# Surrogate-model predictions for materials that may not exist (not calculations)

When HTl3Cu4Te2O12 [#12] (evaluated at temperature T = 300 K) is calculated with ML-DFT-r2SCAN, the median free path ℓ of the phonons that carry heat is 1.93 nm. When AlNaSe2 [#166] is calculated with ML-r2SCAN+rVV10 shifted to the HSE06 gap, the direct absorption edge (α = 1 μm⁻¹) is 3.17 eV. We ran ML-r2SCAN+rVV10 on C4H10SrClN2O [#2] and found that its K/μ is 2.44. When Na3OF [#221] is calculated with ML-DFT-r2SCAN, the ΔE(VB1–VB2) is 0.000 eV. When Ba4NbCo4P9O35 [I-42m] (at 300 K) is calculated with ML-r2SCAN+U, the wave-like tunneling share of κL in percent is 29.1. When RuCr4S3O16 [#47] (evaluated at temperature T = 300 K) is calculated with ML-r2SCAN+U, the four-phonon percentage of the total scattering rate of heat-carrying phonons is 10.5. We ran ML-DFT-r2SCAN on Au3Ag3Ba8Se2 [#156] (remark: probably metallic, and in good metals electrons carry most of the heat) and found that its minimum phonon thermal conductivity is 0.265 W/mK. We ran ML-DFT-r2SCAN on Zn3Rh4Cr [#123] and found that its current spin polarisation P is -11 %. We ran ML-r2SCAN+rVV10 with HSE06 band edges on P3121 AlPO4(10-10) on Pm-3m SrTiO3(100) and found that its barrier height for electrons going from SrTiO3 to AlPO4 is 2.10 eV. When VInF6 [#225] is calculated with ML-r2SCAN+U, the mean-field transition temperature TMF is 2.70 K. When Hf6GaIn2 [P-62m] is calculated with ML-DFT-r2SCAN, the daylight transmission at 10 nm thickness is 25.3 %. When Tl2GeTe4 [Cccm] is calculated with ML-r2SCAN + SOC, the linear spin-splitting coefficient of the conduction band is 0.0000 eV Å.